Q: What does ML-r2SCAN give for Ba2Ag2ThS5 (C2/m)?
A: The static relative permittivity is 15.